This document contains no calculations or measurements, only machine-learned estimates of what each named method would give. Some random noise has been added.

The ML-estimated DFT (r2SCAN) prediction for the segregation energy per atom (most stable interface position minus a position inside the semiconductor) of interstitial Mn at an interface site in the a-Al0.6Ti0.4O1.7/Si(001) stack (remark: an idealized interface; a learned potential made the glass) is about 0.1 eV.
With exchange and correlation described by ML-estimated DFT (r2SCAN), the minimum segregation energy (interface minus semiconductor interior, at the most favourable site) for the Mo interstitial in the interfacial region of Hf5Ge3/Si(111) (remark: an idealized interface) is -3.0 eV.
Within ML-estimated DFT (r2SCAN), the interfacial segregation energy (energy at the preferred interface site, taking the semiconductor interior as zero) for one Bi atom in place of a host Si atom at the interface of SiGe(001) with an overlayer of Ti (hcp) (remark: an idealized interface) comes to -1.44 eV.
ML-estimated DFT (r2SCAN) energy of segregation (dopant at the optimal interface site minus dopant in the semiconductor) for an extra Hf atom between lattice sites at the buried interface of Zr2Rh-covered Ge(111) (remark: an idealized interface): -3.7 eV.
Using ML-estimated DFT (r2SCAN), we find that the segregation energy (negative when the best interface site is more stable than a site inside the semiconductor) for the H_i defect placed at the Mg (hcp)-on-Si(111) interface (remark: an idealized interface) is -1.5 eV.
Turning to one Cr atom in an interstitial position placed at the HfRh-on-Si(001) interface (remark: an idealized interface), the ML-estimated DFT (r2SCAN) segregation energy (best interface site versus semiconductor bulk, negative values favour pile-up) amounts to -2.0 eV.
In the case of an interstitial Cl atom at the Si(111) face beneath a layer of Pd (remark: an idealized interface), the segregation energy (minimum dopant energy over interface sites minus its energy within the semiconductor) from ML-estimated DFT (r2SCAN) is -3.09 eV.
For Pt2Si on SiGe(110) with Ru at an interstitial site at the interface (remark: an idealized interface), ML-estimated DFT (r2SCAN) gives the best-site segregation energy (interface minus semiconductor interior) as about -2.5 eV.
Going by ML-estimated DFT (r2SCAN), the energy of segregation (dopant at the optimal interface site minus dopant in the semiconductor) for interstitial Co located at the Si(110)/NiP boundary (remark: an idealized interface) should be -1.8 eV.
For a system consisting of the Nb3Ge (A15)/Si(001) heterointerface hosting interstitial Ru (remark: an idealized interface), the ML-estimated DFT (r2SCAN) segregation energy (negative when the best interface site is more stable than a site inside the semiconductor) is about -3.2 eV.
ML-estimated DFT (r2SCAN) interfacial dopant segregation energy for substitutional Te at the plane of contact between a-Sc0.9Al0.1O1.5 and Si(001) (remark: an idealized interface; a learned potential made the glass): -0.57 eV.
The table lists the ML-estimated DFT (r2SCAN) dopant segregation energy (positive if the dopant prefers the semiconductor interior to every interface site) for the TaGe2/Si(001) interface with one Pd atom in an interstitial position (remark: an idealized interface) as -1.50 eV.
Evaluating the bulk-to-interface transfer energy (dopant energy at the best interface site minus that in the semiconductor) for the Ni2Ge/Ge(110) heterointerface hosting an extra Mn atom between lattice sites (remark: an idealized interface) with ML-estimated DFT (r2SCAN) gives -2.9 eV.
